In Si6H14O9, ML-estimated volume per atom is 11.92 Å^3.

In (NLi4)2CuI4 (space group Cmce), ML-estimated volume per atom is 20.1 Å^3.